intermetallic K₂ZnSn (Cmcm, orthorhombic) was studied in ML-r2SCAN shifted to the HSE06 gap, where its long-wavelength birefringence equals 0.69.